Output of a DFT surrogate for materials that may not exist:

[ML-r2SCAN] Bi3Rh9Y3Ge2 (#189): daylight through a 10 nm film = 25.7 %
[ML-r2SCAN] MgAl2V6GeAu9 (R-3m): daylight through a 10 nm film = 18.9 %
[ML-r2SCAN] ZnNi4Ho (#216): daylight through a 10 nm film = 28.1 %
[ML-r2SCAN] AcLa9Ga6Si5Ge3 (R3): daylight through a 10 nm film = 24.1 %
[ML-r2SCAN] CaBaAu2 (R-3m): daylight through a 10 nm film = 60.5 %
[ML-r2SCAN] CrPd9Al2 (C2/m): daylight through a 10 nm film = 21.9 %
[ML-r2SCAN] YCo5Rh4 (P4/mmm): daylight through a 10 nm film = 17.3 %
[ML-r2SCAN] AuZrCo2 (#225): daylight through a 10 nm film = 17.8 %
[ML-r2SCAN] Er8Si5Sn15Ru12 (#107): daylight through a 10 nm film = 24.0 %
[ML-r2SCAN] Rh2LaGeSb (#10): daylight through a 10 nm film = 33.1 %
[ML-r2SCAN] Pd4GaAl2Sc2Ce (#6): daylight through a 10 nm film = 29.4 %
[ML-r2SCAN] Pt2Ru2Y (#139): daylight through a 10 nm film = 15.6 %
[ML-r2SCAN] Pt2BaSi2 (#70): daylight through a 10 nm film = 43.3 %
[ML-r2SCAN] HfAuMg (P-6m2): daylight through a 10 nm film = 25.3 %
[ML-r2SCAN] PdBaSi2 (#59): daylight through a 10 nm film = 37.6 %
[ML-r2SCAN] Au3RhCa2Ge4 (#115): daylight through a 10 nm film = 40.6 %